Surrogate-model predictions

{"compound": "A-type La2O3", "system": "La-site Mg complexed with N at an interstitial site", "method": "ML-predicted DFT-HSE06", "pair binding energy for E_F = E_v + E_g/2 (energy cost of separating the pair) [eV]": 0.61}
{"compound": "wurtzite AlN", "space_group": "P63mc", "system": "Sn on Al's site next to Ti on Al's site", "method": "ML-estimated DFT-HSE06", "pair binding energy for Sn_Al^{+1} + Ti_Al^{0} -> (Sn_Al-Ti_Al)^{+1} (energy cost of separating the pair) [eV]": 0.1}
{"compound": "cubic GaP", "system": "P-site I complexed with Ga-site Zn", "method": "ML-estimated DFT-HSE06", "pair binding energy for p-type limit, E_F = E_v (energy cost of separating the pair) [eV]": 1.03}
{"compound": "hcp Co", "space_group": "P63/mmc, hexagonal", "system": "V_Co-mediated I_Co diffusion", "method": "ML-predicted DFT-r2SCAN", "migration barrier [eV]": 1.03}
{"compound": "4H-SiC", "space_group": "P63mc, hexagonal", "system": "As diffusing interstitially, q = +3", "method": "ML-estimated DFT-HSE06", "migration barrier [eV]": 2.55}
{"compound": "Mg1 O1", "space_group": "Fm-3m, cubic", "system": "Mg-site Re complexed with an O-site vacancy", "method": "ML-DFT-HSE06", "pair binding energy for Re_Mg^{+3} + V_O^{+2} -> (Re_Mg-V_O)^{+5} (energy cost of separating the pair) [eV]": -2.58}
{"compound": "diamond cubic Si", "space_group": "Fd-3m, cubic", "system": "substitutional Ge impurity complexed with a substitutional P impurity", "method": "ML-estimated DFT-HSE06", "pair binding energy for neutral defects (energy cost of separating the pair) [eV]": -0.01}
{"compound": "Ga1 In1 O4 Zn1", "space_group": "P2/m, monoclinic", "system": "O-site F complexed with Zn-site W, ordered alloy", "method": "ML-DFT-HSE06", "remark": "shallow levels aren't counted", "E(+5/+4) - E_VBM [eV]": 1.27}